None of the values below was calculated or measured; each is a machine-learned estimate of what the named method would yield. Some random noise has been added.

Applied to Co on B's site next to Pt on B's site in BN (F-43m), surrogate hybrid DFT (HSE06) gives the complex binding energy (neutral defects, positive if bound) as 2.1 eV.
Surrogate DFT (r2SCAN) relaxed adhesion energy (work per area to split the interface, minimized over which surface keeps the impurity) for the Ce(111)/PtCoO2(11-20) interface after the addition of H at 0.44 monolayer coverage (remark: not checked against measurements): 4.7 J/m².
[surrogate DFT (r2SCAN)] The solute segregation energy (energy with the dopant at its preferred interface site less that with it in the semiconductor) for an extra B atom between lattice sites where Li meets Si(111) (remark: an idealized interface) is about -3.7 eV.
Our surrogate r2SCAN+rVV10 estimate of the impurity-modified work of separation for HfC(110) covered first with H impurities at 5.5e14 cm⁻² and then with Al(001) (remark: this method has passed no lab check, and failed one on pairs that react) is about 2.50 J/m².
Entry for one Ta atom in an interstitial position at the plane of contact between Ni2In3 and Si(001) (remark: an idealized interface): surrogate DFT (r2SCAN) energy of segregation (dopant at the optimal interface site minus dopant in the semiconductor) = about -2.2 eV.
Note that the surrogate r2SCAN+rVV10 relaxed interfacial work of separation for the Pd(111)/Ti-terminated TiB2(0001) junction incorporating F at a dose of 5.4e14 cm^-2 (remark: this method has passed no lab check, and failed one on pairs that react) is 2.6 J/m².
The surrogate r2SCAN+rVV10 result for the film-substrate work of separation (including relaxation, with the impurity remaining on the surface where it is more stable) of the interface between Ir(001) and LiF(110) containing 6.0 atoms/nm² of O (remark: this method failed a lab check: a work of adhesion's change between two substrates) is 0.87 J/m².
Going by surrogate DFT (r2SCAN), the relaxed separation work (lower of the values for leaving the impurity on the film or on the substrate) for the Pd(111)/Y2SiO5(001) boundary decorated with C at 2.1 atoms per nm² (remark: not checked against measurements) should be about 1.10 J/m².
For a system consisting of Bi on O's site next to interstitial O in ceria (CeO2) (Fm-3m), the surrogate hybrid DFT (HSE06) E_bind (positive = bound) for neutral pair from neutral constituents is about 3.1 eV.
The relaxed work of separation (cost per unit area of detaching the film, with the impurity on the more favourable face) that surrogate DFT (r2SCAN) assigns to an overlayer of Pt(001) on Li-terminated LiAlO2(101) with 4.8e14 atoms/cm² of O at the buried interface (remark: not checked against measurements) is 0.5 J/m².
Surrogate DFT (r2SCAN) | an interface between Ga and Si(110) containing an interstitial C atom (remark: an idealized interface) | interface segregation energy (lowest-energy interface site minus semiconductor bulk site) | -2.0 eV
Applied to substitutional Ge located at the Si(001)/YGa2 (relaxed from COD 1523117) boundary (remark: an idealized interface), surrogate DFT (r2SCAN) gives the solute segregation energy (energy with the dopant at its preferred interface site less that with it in the semiconductor) as about -0.36 eV.
Turning to Ag(111) deposited over 6.3e14 Mg atoms per square centimetre on Ti-terminated Ti5Si3(0001) (remark: this method has passed no lab check, and failed one on pairs that react), the surrogate r2SCAN+rVV10 work of adhesion (energy per area to part the interface into relaxed surfaces, leaving the impurity where the energy is lower) amounts to 2.46 J/m².
Estimated interfacial work of separation (both surfaces relaxed, impurity retained by the one that binds it more strongly) for an interface holding 7.4e14 Zr atoms per square centimetre between Cd(0001) and baddeleyite-structured ZrO2(111) (remark: this method failed a lab check: a work of adhesion's change between two substrates) (surrogate r2SCAN+rVV10): 2.0 J/m².
The predicted dopant segregation energy (best interface site relative to the semiconductor interior, negative if the interface is preferred) for interstitial N at the buried interface of Tm-covered SiGe(110) (remark: an idealized interface), using surrogate DFT (r2SCAN), is about -2.9 eV.
With exchange and correlation described by surrogate hybrid DFT (HSE06), the binding energy (positive if they attract) (between neutral defects) for Cu on B's site next to Fe on B's site in cubic BAs (F-43m) is 0.7 eV.
Our surrogate DFT (r2SCAN) estimate of the interface segregation energy (referenced to the dopant inside the semiconductor, negative if the best interface site attracts it) for Si0.6Ca0.4O1.16N0.29 on SiGe(001) with interstitial Nb at the interface (remark: an idealized interface; a learned potential made the glass) is about -2.0 eV.
The surrogate DFT (r2SCAN) functional places the segregation energy (energy change on moving the dopant from inside the semiconductor to its most stable interface site) for the NbRh3/Si(001) heterointerface hosting C at an interstitial site (remark: an idealized interface) at about -1.9 eV.
